Surrogate-model predictions

We ran surrogate r²SCAN+rVV10 on a Co(0001) [P63/mmc]/MgSe2(100) [Pa-3] junction (remark: this method failed a lab check: work of separation) and found that its work of separation is 1.62 J/m².